Properties predicted by machine learning for possibly hypothetical materials

Crystal & Symmetry & Theory & N(E_F) [per eV per atom] \\
\hline
Au4B4Ir7Re4W3 & No. 25 & ML-r2SCAN & 0.373 \\
Ca3Co2VO9 & P-3m1 & ML-r2SCAN+U & 0.119 \\
CoSe2Ta & No. 123 & ML-r2SCAN & 0.280 \\
CaPd2Au3 & P6/mmm & ML-r2SCAN & 0.281 \\
GeHf6 & No. 67 & ML-r2SCAN & 0.677 \\
CuHf6Ru & No. 200 & ML-r2SCAN & 1.02 \\
Al2Gd & No. 63 & ML-r2SCAN & 0.460 \\
Mo3PdY2 & No. 166 & ML-r2SCAN & 0.76 \\